These notes report only estimates from a machine-learned model of what the named methods would give, not calculations or measurements. Some random noise has been added.

We report the ML-predicted r2SCAN+rVV10 film-substrate work of separation (including relaxation, with the impurity remaining on the surface where it is more stable) for the interface between Sn (100) and CeO2 (111) containing 11.4 N atoms per square nanometre (remark: this method failed a lab check: a work of adhesion's change between two substrates) as 0.39 J/m².
The value we adopt for the ML-predicted r2SCAN+rVV10 relaxed separation work of the Al3Sc (111)-on-C54-type TiSi2 (111) interface carrying N at a coverage of 2/3 ML (remark: this method has passed no lab check, and failed one on pairs that react) is 1.4 J/m².
For a system consisting of Pd (111) bonded to Zr-terminated ZrB2 (0001) with 13.2 atoms/nm² of Cl in between (remark: not checked against measurements), the ML-predicted DFT (r2SCAN) relaxed separation energy per unit area is 0.29 J/m².
Here the work of separation after relaxation for Cu (111) bonded to HfSiO4 (100) with an amount of Ti equivalent to 1/3 ML in between (remark: not checked against measurements) is given by ML-predicted DFT (r2SCAN) as 1.25 J/m².
The short answer is that the ML-predicted DFT (r2SCAN) interfacial work of separation (both surfaces relaxed, impurity retained by the one that binds it more strongly) for the TiN (001)/Mo-terminated Mo2B (001) interface after the addition of O at 0.23 monolayer coverage (remark: not checked against measurements) is 0.91 J/m².
If you need the relaxed work of separation (cost per unit area of detaching the film, with the impurity on the more favourable face) for Au (111) deposited over 8.0 atoms of O per square nanometre on B-terminated NbB2 (0001) (remark: this method has passed no lab check, and failed one on pairs that react), ML-predicted r2SCAN+rVV10 gives 0.67 J/m².
For the relaxed separation work (lower of the values for leaving the impurity on the film or on the substrate) for the interface between Ni (001) and TiO2-terminated BaTiO3 (001) containing 10.1 atoms/nm² of B (remark: this method failed a lab check: a work of adhesion's change between two substrates), the ML-predicted r2SCAN+rVV10 value is 2.29 J/m².
What does ML-predicted r2SCAN+rVV10 give for the relaxed work of separation (cost per unit area of detaching the film, with the impurity on the more favourable face) of an overlayer of Pt (001) on RuO2 (100) with 6.0e14 H atoms per square centimetre at the buried interface (remark: this method has passed no lab check, and failed one on pairs that react)? 1.6 J/m².
Question: For Sr-terminated SrHfO3 (101) covered first with an amount of F equivalent to 3/4 ML and then with Pd (001) (remark: this method failed a lab check: a work of adhesion's change between two substrates), what is the relaxed work of separation (cost per unit area of detaching the film, with the impurity on the more favourable face) in ML-predicted r2SCAN+rVV10? Answer: about 0.7 J/m².
With the ML-predicted r2SCAN+rVV10 functional, the work of separation for the Sn (100)/Mo2N (101) interface after the addition of an amount of Al equivalent to 0.75 ML (remark: this method has passed no lab check, and failed one on pairs that react) works out to 1.7 J/m².
[ML-predicted DFT (r2SCAN)] The separation energy per unit area (after relaxation, impurity kept on the side that minimizes the energy) for the Al (001)-on-β-gallia-type Ga2O3 (010) interface carrying a sheet density of 8.7e14 O atoms per cm² (remark: not checked against measurements) is 2.8 J/m².
If ML-predicted DFT (r2SCAN) is used for the Ag (001)/tetragonal zirconia-type ZrO2 (101) interface with Cl impurities at 1.3e15 cm⁻² (remark: not checked against measurements), the resulting relaxed work of adhesion is about 0.21 J/m².
[ML-predicted DFT (r2SCAN)] The interfacial work of separation for the Pb (111)-on-La2SiO5 (100) interface carrying C at a coverage of 0.60 ML (remark: not checked against measurements) is 0.11 J/m².
When Cu (111) deposited over 7.8 atoms of F per square nanometre on HfN (001) (remark: not checked against measurements) is treated with ML-predicted DFT (r2SCAN), the work of adhesion (energy per area to part the interface into relaxed surfaces, leaving the impurity where the energy is lower) is 0.0 J/m².
